# Output of a DFT surrogate for known or invented materials (not calculations)

CsKAuBi in Ama2, no. 40 by ML-r²SCAN, quasi-harmonic to first order -> average linear CTE at 300 K (r2SCAN) 28.5 ppm/°C
β-Al0.5In0.25Ga1.25O3/β-Al0.5Ga1.5O3 on β-Al0.25In0.25Ga1.5O3(−201) by an ML model of a dielectric-dependent hybrid with spin–orbit coupling (remark: this method failed a lab check) -> valence-band edge of β-Al0.5In0.25Ga1.25O3 above that of β-Al0.5Ga1.5O3 0.12 eV
ZrRuBeSi in F-43m, temperature: 300 by ML-DFT-r2SCAN -> κ_L (avg., isotopically pure, 300 K, r2SCAN-BTE) 6.6 W m-1 K-1
NiGa2SnS6 in R3, no. 146 by ML-r²SCAN+U -> heat of formation -0.62 eV per atom
Re3B–InGaP2(110) interface by ML-r²SCAN with HSE06 band edges (remark: this method failed a lab check) -> n-type Schottky barrier 0.65 eV
Fe4C13O12S4 in P-1, no. 2 by ML-r²SCAN+rVV10 -> effective hole mass 22.0 m0
amorphous Co52Hf48 oxide by ML-r²SCAN+rVV10 (remark: a learned potential made the glass) -> energy of formation -2.86 eV per atom
Au(111) on Y2Si2O7(111) by ML-r²SCAN+rVV10 (remark: this method failed a lab check) -> separation work 0.64 J m-2
orthorhombic Sr2Ta2O7(010) deposited on tetragonal Cu2CdGeSe4(001) by ML-r²SCAN+rVV10 (remark: this method failed a lab check) -> ideal work of separation (W_sep) 0.56 J m-2
ordered K0.5Li0.5MnGe2O6 in P-1, no. 2 by ML-r²SCAN+U and HSE06 -> static k value 8.3
NaBaCaTaO5 in P4/nmm, no. 129 by ML-DFT-HSE06 -> predicted electronic band gap 4.72 eV
Sr2Y4Al2Se9 in Immm, no. 71 by ML-r²SCAN+rVV10 -> ω_p 2.27 eV